Estimated by a model fitted to DFT

{"formula": "4H-carborundum", "case": "interstitial Fe complexed with a Ti-for-Si substitution", "xc": "ML-HSE06 hybrid DFT", "remark": "shallow levels aren't counted", "(0/1+) donor level above the valence band [eV]": 1.96}
{"formula": "alpha-aluminum(III) oxide", "case": "interstitial Na complexed with interstitial Cu", "xc": "ML-predicted HSE06 hybrid DFT", "complex binding energy (energy cost of separating the pair) for Cu_i^{3+} + Na_i^{1+} → (Cu_i–Na_i)^{4+} [eV]": -0.9}
{"formula": "rutile germanium(IV) oxide", "case": "interstitial F complexed with a Te-for-O substitution", "xc": "ML-HSE06 hybrid DFT", "remark": "shallow levels aren't counted", "(0/1+) donor level above the valence band [eV]": 1.88}
{"formula": "diamond (carbon)", "case": "Se at a substitutional site complexed with Co at a substitutional site", "xc": "ML-estimated HSE06 hybrid DFT", "remark": "shallow levels aren't counted", "(1-/0) acceptor level above the valence band [eV]": 4.61}